Output of a DFT surrogate

compound & symmetry & case & theory & surface formation energy [J m-2] \\
\hline
Ga$_3$Te$_8$PPd$_6$Pt$_2$ (10$\bar{1}$4) surface & P6$_3$/mmc, No. 194 & - & ML-r²SCAN+rVV10 & 0.70 \\
Na4Pd6Mg2As4S13 & I-42m & (110) surface & ML-r2SCAN meta-GGA & 0.45 \\
NaIn$_2$SnAs (112) surface & Pmmn, No. 59 & - & ML-DFT (PBEsol) & 0.46 \\
LiSbTe$_2$ (10$\bar{1}$4) surface & R$\bar{3}$m, No. 166 & - & ML-r²SCAN+rVV10 & 0.34 \\